Estimates for ideal, clean interfaces

P63/mmc Ti2GaN(10-11) on Fm-3m NaI(100) / ML-r²SCAN+rVV10 (remark: this method failed a lab check: work of separation) / separation work 0.53 J m⁻²
trigonal Ti2O(0001) with a tetragonal TaMoN(001) overlayer / ML-r²SCAN+rVV10 / separation work 3.34 J m⁻²
orthorhombic Ru5Si3(010) with a hexagonal Mg(0001) overlayer / ML-r²SCAN+rVV10 / separation work 2.82 J m⁻²
La(111) on TiSi(210) (FeB structure) / ML-r²SCAN+rVV10 (remark: this method has passed no lab check, and failed one on pairs that react) / ideal work of separation (W_sep) 2.33 J m⁻²
tetragonal NbP(103) with a hexagonal ZrTe(11-20) overlayer / ML-r²SCAN+rVV10 / separation work 1.91 J m⁻²
cubic Ir2P(111) with a cubic TbMg(100) overlayer / ML-r²SCAN+rVV10 / separation work 3.96 J m⁻²
Fm-3m ThN(100) on Pnma Sr2Ge(001) / ML-r²SCAN+rVV10 (remark: this method failed a lab check: work of separation) / separation work 0.85 J m⁻²
cubic Cr(110) with a tetragonal Ta2Ni(110) overlayer / ML-r²SCAN+rVV10 / separation work 4.3 J m⁻²
cubic PbTe(100) with a tetragonal MnPt(101) overlayer / ML-r²SCAN+rVV10 (remark: this method failed a lab check: work of separation) / separation work 1.41 J m⁻²
tetragonal SrHCl(001) with a tetragonal Ti5Te4(110) overlayer / ML-r²SCAN+rVV10 (remark: this method failed a lab check: work of separation) / separation work 0.19 J m⁻²
rhombohedral MgCN2(01-12) with a TiSi2(010) (Cmcm) overlayer / ML-r²SCAN+rVV10 (remark: this method failed a lab check: work of separation) / separation work 1.05 J m⁻²
Al(001) on SiC(11−20) (4H structure) / ML-r²SCAN+rVV10 (remark: this method failed its lab check) / ideal work of separation (W_sep) 2.59 J m⁻²
Aem2 Ta3S2(010) on R-3m Sb(0001) / ML-r²SCAN+rVV10 / separation work 0.27 J m⁻²
cubic Rb2Se(111) with a rhombohedral KLaTe2(0001) overlayer / ML-r²SCAN+rVV10 / separation work 0.37 J m⁻²
cubic V(100) with a cubic ThRh3(100) overlayer / ML-r²SCAN+rVV10 / separation work 7.14 J m⁻²
cubic Li(110) with an orthorhombic TaNi3(001) overlayer / ML-r²SCAN+rVV10 / separation work 2.38 J m⁻²
cubic NdMg2(110) with an orthorhombic Pd2B(010) overlayer / ML-r²SCAN+rVV10 / separation work 2.94 J m⁻²
cubic CoSi2(111) with a tetragonal NbP(001) overlayer / ML-r²SCAN+rVV10 / separation work 4.29 J m⁻²
hexagonal Ti5Si3(10-11) with an orthorhombic Ti3B4(001) overlayer / ML-r²SCAN+rVV10 / separation work 3.71 J m⁻²
cubic ThTe(110) with a monoclinic Pt3Si(11-1) overlayer / ML-r²SCAN+rVV10 / separation work 2.93 J m⁻²
Pm-3m PaIr3(100) on Pm-3m HfIr3(110) / ML-r²SCAN+rVV10 / separation work 5.39 J m⁻²
Ga(010) on LiTaO3(11−20) (lithium niobate structure) / ML-r²SCAN+rVV10 (remark: this method failed a lab check: a work of adhesion's change between two substrates) / ideal work of separation (W_sep) 0.88 J m⁻²
R-3m PtCoO2(0001) on P4/nmm LaOBr(001) / ML-r²SCAN+rVV10 (remark: this method failed a lab check: work of separation) / separation work 1.15 J m⁻²
Fm-3m ZrN(100) on P4/mmm MnGa(001) / ML-r²SCAN+rVV10 / separation work 2.25 J m⁻²